These calculated values have been blurred a little, so none is exact.

Here the ΔE_v (Si0.5Ge0.5 relative to Ge) for the Si0.5Ge0.5/Ge(001) heterointerface (remark: the alloy is an ordered stand-in) is given by approximate r²SCAN as about -0.02 eV.
The approximate HSE value of the pair binding energy (neutral pair from neutral constituents, positive if bound) for the H_i–O_F complex in cubic CaF2 is 4.81 eV.
Note on the Va_O–Hf_Al complex in rhombohedral perovskite LaAlO3: pair binding energy (neutral pair from neutral constituents, positive if bound) with approximate HSE is 0.40 eV.
Next is the Va_N–Va_B complex in c-BN, where approximate r²SCAN puts the lowest obtained energy ΔE_min at 2.99 Å defect spacing and charge 0, measured from the closest-pair configuration at about 1.89 eV.
For a system consisting of Ag(111) on Sc2O3(110) (bixbyite structure), the approximate r2SCAN+rVV10 with HSE06 band edges n-type Schottky barrier is about 2.48 eV.
For LaOBr on PdS2, the ΔE_c (LaOBr relative to PdS2) expected from approximate r2SCAN+rVV10 with HSE06 band edges is about 1.5 eV.
If you need the segregation energy ΔE_seg vs. bulk for In for Si in plane 1 (site 2, with 1 Ti, 3 Ge and 1 Si as neighbours) at a contact of amorphous Ti0.33(Si,Ge)0.67 on Si0.5Ge0.5, sample 3, approximate HSE06+SOC gives -1.1 eV.
The value we adopt for the approximate r²SCAN barrier to migration along the (0 0 1) plane of Sb diffusing interstitially in rhombohedral YOF (R-3m, net charge +5) (remark: r2SCAN's barrier changed by +0.55 eV from the smaller supercell to the larger, so it may not be converged in the cell's size; In r2SCAN a form with the displaced host atom further from the guest, or the host further rearranged, lies up to 0.5 eV below the lowest compact form; In r2SCAN the search met a form with two or more host atoms on other elements' sites, 2.2 eV under the path's top; The r2SCAN search in 96 sites also met a path whose top is at only about 1.3 eV; The lowest form's or the saddle's largest moves, in the smaller cell and then in HSE06, add up to over 0.8 Å, so HSE06's value is less sure) is about 2.50 eV.
For a system consisting of La in the Pd matrix (T = 800 K), the approximate r²SCAN E_seg,min is -1.23 eV.
The value we adopt for the approximate HSE06+SOC ΔE_c (In0.0625Al0.5625Ga0.375P relative to AlP) of the AlP/In0.0625Al0.5625Ga0.375P heterojunction, pseudomorphic on Al0.5625Ga0.4375P(001) is 0.12 eV.
Note on C on N's site next to interstitial H in β-Si3N4 (P63/m): pair binding energy (C_N[−] + H_i[+] ⇌ (C_N-H_i)[0], positive if bound) with approximate PBE0 is about 2.08 eV.
Approximate r2SCAN+rVV10 with HSE06 band edges ΔE_v (BaMgF4 relative to CaPtO3) for BaMgF4(010) [Cmc2_1] on a CaPtO3(110) [Cmcm] substrate: -3.74 eV.
Based on approximate HSE, the pair binding energy (neutral pair from neutral constituents, positive if bound) for the Sc_Si–B_C complex in 4H-SiC (remark: B_C–Sc_Si can rearrange into a lower defect) is estimated at about 0.80 eV.
The approximate r²SCAN value of the E_bind of the vacancy-impurity complex (attractive if > 0) for Si migration by the vacancy mechanism in Ti (P63/mmc, hcp, on Ti's site, paired with a vacancy of Ti) is about 0.1 eV.
The approximate r²SCAN result for the work per unit area to separate the interface without relaxation of crystalline Ta3Ir/a-HfO2, interfacial oxygen 4.5 nm⁻² (remark: a learned potential made the glass) is 3.3 J m⁻².
According to approximate r²SCAN, the E_seg,min for Cd in Pd at 650 K equals about -0.26 eV.
With exchange and correlation described by approximate HSE, the pair binding energy (neutral pair from neutral constituents, positive if bound) for the Va_Al–Ge_Al complex in sapphire (Al2O3) (remark: Ge_Al–v_Al can rearrange into a lower defect; v_Al can rearrange into a lower defect) is 6.03 eV.
